Estimated by a model fitted to DFT

Q: What does ML-predicted HSE give for chlorine replacing carbon neighboring chlorine replacing carbon in 3C-SiC [F4̄3m, cubic]?
A: The binding energy (positive if they attract) (between neutral defects) is 0.45 eV.

Q: What does estimated HSE give for lutetium replacing hafnium neighboring sulfur replacing oxygen in ferroelectric orthorhombic HfO₂ (remark: shallow levels aren't counted)?
A: The transition level above valence band (+1/-1) is 2.24 eV.

Task: estimate the ML-predicted HSE result for tantalum replacing gallium neighboring titanium replacing gallium in GaN.
Answer: binding energy (positive if they attract) (Fermi level at the conduction band's bottom) 0.46 eV